Machine-learning estimates, not calculations

rutile TiO2, F substituting for O next to substitutional Fe on the Ti sublattice; ML-HSE06; pair binding energy (F_O(+1) + Fe_Ti(0) → F_O–Fe_Ti(+1)) 0.07 eV
β-Ga2O3, Mo on Ga's site next to Mo on Ga's site; ML-estimated HSE06; equilibrium binding energy at mid-gap -0.3 eV
C (Fd-3m), nearest-neighbor pair of sulfur in place of one carbon atom and indium replacing a carbon atom; ML-estimated HSE06 (remark: shallow levels aren't counted); +1/0 thermodynamic level (from VBM) 3.89 eV
α-quartz SiO2 (P3221), O vacancy paired with a F_i interstitial; ML-predicted HSE06 (remark: shallow levels aren't counted); transition level for +1/-1 relative to the VBM 4.61 eV
2H-WSe2 (P63/mmc), Ba_W-O_Se pair; estimated HSE06 (remark: shallow levels aren't counted); ε(-2/-3) above the valence band maximum 1.42 eV
alpha-Al2O3, Sr substituting for Al beside a Ga_Al substitution; ML-HSE06; binding energy (Fermi level at the conduction band's bottom) -0.48 eV
4H-SiC (P63mc), complex of Mg on the C site and Ti replacing a Si atom; ML-HSE06; complex binding energy for total charge +1 1.05 eV
zinc-blende CdTe, Ga_Cd-Mn_Cd complex; ML-predicted HSE06; binding energy (positive if they attract) (Ga_Cd(+1) + Mn_Cd(0) → Ga_Cd–Mn_Cd(+1)) 0.11 eV
monoclinic ZrO2, Ti at a site normally held by Zr in the first coordination shell of the Ti-on-Zr substitution; ML-estimated HSE06; binding energy (positive if they attract) (Ti_Zr(0) + Ti_Zr(0) → Ti_Zr–Ti_Zr(0)) 0.11 eV
ZB InP, niobium substituting for indium beside arsenic on the indium site; surrogate HSE06; energy gain upon As_In(+1) + Nb_In(+2) → As_In–Nb_In(+3) -0.4 eV
Y2O3 (Ia-3), migration of interstitial Cu, bixbyite, charge 0; estimated HSE06; migration barrier 0.82 eV
wurtzite AlN, Ti on Al's site next to interstitial Co; ML-predicted HSE06; binding energy (positive if they attract) (Ti_Al(-1) + Co_i(0) → Ti_Al–Co_i(-1)) 1.02 eV